Values estimated by a neural network for known or invented materials (not first-principles results).

N2Ni [I4/mcm] | ML-r2SCAN | electrical resistivity at 300 K: 26.6 uOhm cm
HfIr2 [Cmmm] | ML-r2SCAN | electrical resistivity at 300 K: 12.8 uOhm cm
Ta6FeAs2SeN [Fm-3m] | ML-r2SCAN | electrical resistivity at 300 K: 101 uOhm cm
CaY8 [I4/mmm] | ML-PBEsol with spin–orbit coupling | electrical resistivity at 300 K: 118 uOhm cm
Ni7Zn2Sn3 [Fmmm] | ML-PBEsol | electrical resistivity at 300 K: 16.2 uOhm cm
TmRu2As2 [I4/mmm] | ML-r2SCAN | electrical resistivity at 300 K: 34.0 uOhm cm
SrNiCd2 [Cmcm] | ML-r2SCAN | electrical resistivity at 300 K: 21.5 uOhm cm
Co2N [I4122] | ML-PBEsol | electrical resistivity at 300 K: 51 uOhm cm